Co4MgSi3 in No. 146 by ML-r²SCAN → logarithmic derivative of the magnetic moment with respect to volume 1.81
CaFeAlCr3O8 in No. 1 by ML-r2SCAN+U → logarithmic derivative of the magnetic moment with respect to volume 0.20